the Ga0.6875In0.3125P/In0.8125Al0.1875As0.3125P0.6875 heterojunction grown on GaAs(001) was studied in ML-HSE06+SOC (remark: this method failed a lab check), where its conduction band discontinuity ΔEc (positive if higher in In0.8125Al0.1875As0.3125P0.6875) equals -0.28 eV.
the GaP0.0625As0.9375/GaP0.5625As0.4375 heterojunction grown on GaAs(001) was studied in ML-HSE06+SOC (remark: this method failed a lab check), where its conduction band discontinuity ΔEc (positive if higher in GaAs0.4375P0.5625) equals 0.22 eV.
Within ML-HSE06+SOC, the In0.5Al0.1875Ga0.3125As/In0.25Al0.6875Ga0.0625As0.9375P0.0625 heterojunction grown on InP(001) (remark: this method failed a lab check) is found to have a conduction band discontinuity ΔEc (positive if higher in In0.25Al0.6875Ga0.0625As0.9375P0.0625) of 0.61 eV.
Within ML-HSE06+SOC, the In0.375Ga0.625As0.4375Sb0.5625/InSb0.25As0.75 heterojunction grown on GaSb(001) (remark: this method failed a lab check) is found to have a conduction band discontinuity ΔEc (positive if higher in InAs0.75Sb0.25) of -0.35 eV.
Within ML-HSE06+SOC, the Al0.875In0.125P/ZnS0.5625Se0.1875Te0.25 heterojunction grown on GaAs0.875P0.125(110) (remark: this method failed a lab check) is found to have a conduction band discontinuity ΔEc (positive if higher in ZnS0.5625Se0.1875Te0.25) of 0.10 eV.
Within ML-HSE06+SOC, the Ga0.6875In0.3125Sb/In0.75Ga0.25As0.625Sb0.375 heterojunction grown on GaSb(001) (remark: this method failed a lab check) is found to have a conduction band discontinuity ΔEc (positive if higher in In0.75Ga0.25As0.625Sb0.375) of -0.59 eV.
the Ga0.6875In0.3125As/In0.375Al0.625As0.75P0.25 heterojunction grown on InP(110) was studied in ML-HSE06+SOC (remark: this method failed a lab check), where its conduction band discontinuity ΔEc (positive if higher in In0.375Al0.625As0.75P0.25) equals 0.73 eV.
the GaSb0.25As0.75/Ga0.1875Al0.8125Sb heterojunction grown on GaAs0.25Sb0.75(001) was studied in ML-HSE06+SOC (remark: this method failed a lab check), where its conduction band discontinuity ΔEc (positive if higher in Al0.8125Ga0.1875Sb) equals 0.84 eV.
the Cd0.5625Zn0.4375Se/In0.1875Al0.8125As0.125Sb0.875 heterojunction grown on InP(001) was studied in ML-HSE06+SOC (remark: this method failed a lab check), where its conduction band discontinuity ΔEc (positive if higher in In0.1875Al0.8125As0.125Sb0.875) equals 0.79 eV.
the Al0.625In0.375P/Sn0.59375Si0.40625 heterojunction grown on Ge(110) was studied in ML-HSE06+SOC (remark: this method failed a lab check), where its conduction band discontinuity ΔEc (positive if higher in Si0.40625Sn0.59375) equals -0.39 eV.
Within ML-HSE06+SOC, the Cd0.625Zn0.375S/Ge0.625Si0.375 heterojunction grown on Ge(001) (remark: this method failed a lab check) is found to have a conduction band discontinuity ΔEc (positive if higher in Si0.375Ge0.625) of 0.23 eV.
the Sn0.125Ge0.875/ZnSe0.625S0.375 heterojunction grown on Si0.63Ge0.37(110) was studied in ML-HSE06+SOC (remark: this method failed a lab check), where its conduction band discontinuity ΔEc (positive if higher in ZnS0.375Se0.625) equals 0.36 eV.